At the ML-r2SCAN+rVV10 with HSE06 band edges level, the Re(0001)/fluorite-type BaF2(110) interface shows a Schottky barrier Φn of 3.41 eV.
According to ML-r2SCAN, HgNi2S3 (R3m) has an estimated Eg of 0.00 eV.
According to ML-r2SCAN, a-Co57B23Ta20 (remark: a learned potential made the glass; the modulus is about 15% above a fully relaxed glass's) has a Young's modulus of 206 GPa.
According to ML-r2SCAN+rVV10, a (010)-oriented surface of Na2RbAlF6 (P21/c, monoclinic) has an E_surf of 0.55 J/m².
According to ML-r2SCAN, a (107)-oriented surface of LaYSi3 (I4mm, tetragonal) has a ΔE_O* (r2SCAN) of -1.96 eV.
At the ML-r2SCAN+rVV10 level, the (10-11) surface of RaCo2 (P6/mmm) shows a work function Φ of 2.70 eV.
At the ML model of a learned potential level, melt-quenched amorphous Ge31S10Se36Ga23 shows a specific mass of 4.54 g/cm3.
At the ML-r2SCAN level, the Al(Tc) alloy at 550 K shows an intergranular segregation free energy of -0.28 eV.
At the ML-r2SCAN level, FeRuSe4 (P21/c, monoclinic) (300 K) shows a lattice thermal conductivity κ_pure of isotopically pure material of 19.9 W/mK.
According to ML-r2SCAN, BiFe3(AcO3)4 (R32, rhombohedral) has a hole effective mass mh* of 1.24 m_0.
According to ML-HSE06, CdPtCr4S8 (F-43m, cubic) has a high-frequency dielectric constant of 9.2.
According to ML-r2SCAN, Y4Mn5Ga2Cu4Si5 (P21) has a ΔEf of -0.52 eV atom⁻¹.